Output of a DFT surrogate for known or invented materials.

Q: What does ML-DFT-HSE06 give for the (001) surface of BaAuF5 in P-1 (from the bulk band edges)?
A: The valence band maximum below the vacuum level is 9.21 eV.

Task: estimate the ML-r²SCAN+U+rVV10 result for CoTi2O4·2H2O in C2/c, no. 15 (remark: without LO-TO splitting).
Answer: maximum zone-center phonon frequency (no LO-TO splitting) 3428 cm-1

Q: What does ML-r²SCAN with HSE06 band edges give for Sn_Te in tellurium dioxide in P41212, no. 92 (in the growth that favours it most) (remark: further charges may be stable)?
A: The E_form (EF at midgap) is 2.26 eV.

Task: estimate the ML-r²SCAN+rVV10 result for a (1 0 0)-oriented surface of CaTiP2O8 in C2/c, no. 15.
Answer: valence band maximum below the vacuum level 5.68 eV

Task: estimate the ML-r²SCAN+U and HSE06 result for RhFeCa3O6 in R-3c, no. 167.
Answer: high-frequency dielectric constant ε∞ 4.59

Q: What does ML-r²SCAN+rVV10 give for amorphous Zr0.77Ta0.23O2.115 (remark: a learned potential made the glass)?
A: The mass density is 6.21 g/cc.

Q: What does ML-r²SCAN and r²SCAN+rVV10 give for SmKS2 in R-3m, no. 166?
A: The low-frequency dielectric constant is 11.6.

Task: estimate the ML-r²SCAN with hybrid band edges result for amorphous Zr0.9Ti0.1O2 on InAs (remark: a learned potential made the glass; this method failed a lab check).
Answer: CBO (Zr0.9Ti0.1O2 − InAs) 2.70 eV

Task: estimate the ML-r²SCAN+rVV10 result for As and Sb on each other's sites in Ca8SbAs7 in F-43m (charge: 0).
Answer: defect formation energy E_form of a closely spaced antisite pair 0.26 eV

Task: estimate the ML-DFT-r2SCAN result for MoY/a-HfSiO4 (remark: a learned potential made the glass; this method failed a lab check).
Answer: effective metal work function 3.71 eV

Task: estimate the ML-DFT-r2SCAN result for a (5 1 -2)-oriented surface of AlAu2Mg3Ca2 in Cm, no. 8.
Answer: γ_surf 0.84 J/m2

Task: estimate the ML-DFT-r2SCAN result for a (1 1 0)-oriented surface of Mn2AgIO6 in Pa-3, no. 205.
Answer: valence band maximum below the vacuum level 5.55 eV

Q: What does ML-r²SCAN+U give for a (0 1 0)-oriented surface of Bi2NbBaAs3S2O10 in P-1, no. 2?
A: The γ_surf is 0.29 J/m2.

Q: What does ML-DFT-r2SCAN give for In8MnHo2 in P4/mmm, no. 123?
A: The electrical resistivity at 300 K is 25.5 μΩ-cm.

Q: What does ML-r²SCAN with HSE06 band edges give for V_Se in Bi3NaSe5 in C2/m, no. 12 (in the growth that favours it most) (remark: further charges may be stable)?
A: The E_form (EF at midgap) is 0.41 eV.

Task: estimate the ML-DFT-r2SCAN result for FeLaS3 in Pnma, no. 62.
Answer: high-frequency dielectric constant ε∞ 12.7

Task: estimate the ML-r²SCAN+rVV10 with HSE06 band edges result for cubic actinium dihydride (111) deposited on cuprite cuprous oxide (111) (remark: this method failed a lab check).
Answer: electron injection barrier 0.42 eV

Q: What does ML-r²SCAN+rVV10 give for LaYAsBr3 in P-3, no. 147?
A: The estimated electronic band gap is 1.41 eV.

Task: estimate the ML-DFT-r2SCAN result for BVO4 in P21/c (at 300 K).
Answer: lattice thermal conductivity without isotope scattering 2.77 W/(m K)

Q: What does an ML model of the study of adsorption in HSE06 (starting from r²SCAN's structures) give for a (01-11)-oriented surface of Al2Li6Si in P-3m1, no. 164?
A: The H adsorption energy (HSE06) is -0.38 eV.

Task: estimate the ML-DFT-r2SCAN result for crystalline IrW on amorphous HfO2 (remark: a learned potential made the glass).
Answer: unrelaxed work of separation 2.91 J/m2

Task: estimate the ML-r²SCAN+rVV10 with HSE06 band edges result for Fm-3m Rh(111) on P63mc CdSe(10-10) (remark: this method failed a lab check).
Answer: electron injection barrier 0.08 eV

Q: What does ML-r²SCAN+rVV10 give for a stack of two V2NiSe4 monolayers (remark: this method failed a lab check)?
A: The work of separation W_sep is 0.375 J/m2.

Task: estimate the ML-DFT-r2SCAN result for RhCaB4 in Cmcm, no. 63.
Answer: plasma energy 3.31 eV

Task: estimate the ML-r²SCAN+rVV10 with HSE06 band edges result for a palladium ditelluride contact to ML phosphorene (remark: this method failed a lab check).
Answer: electron injection barrier 0.79 eV

Task: estimate the ML-DFT-r2SCAN result for Cu2Fe3VAl6Ti2Zr in P-1, no. 2.
Answer: plasma energy 1.87 eV

Task: estimate the ML-r²SCAN+rVV10 with HSE06 band edges result for monolayer InSe on Ca2N (remark: this method failed a lab check).
Answer: electron injection barrier 0.37 eV

Task: estimate the ML-DFT-r2SCAN result for a (1 0 0)-oriented surface of Ni24Fe5 in I-43m, no. 217.
Answer: γ_surf 2.40 J/m2

Task: estimate the ML model of a dielectric-dependent hybrid with spin–orbit coupling result for a KSb0.5Ta0.5O3/Pb0.5Ca0.5ZrO3 heterostructure, coherently strained to (001)-oriented KTa0.5Nb0.5O3 (remark: this method failed a lab check).
Answer: CBO (Ca0.5Pb0.5ZrO3 − KTa0.5Sb0.5O3) 0.79 eV

Q: What does ML-r²SCAN+rVV10 give for W(110) on KMgF3(110) (cubic perovskite structure) (remark: this method failed a lab check)?
A: The W_sep is 0.77 J/m2.

Task: estimate the ML-r²SCAN+rVV10 result for the (10-1) surface of As4S4 in P21/c.
Answer: γ_surf 0.16 J/m2

Task: estimate the ML model of a dielectric-dependent hybrid with spin–orbit coupling result for a bismuth scandate/lead metastannate heterostructure, coherently strained to (001)-oriented NdScO3 (remark: this method failed a lab check).
Answer: VBO (BiScO3 − PbSnO3) 0.20 eV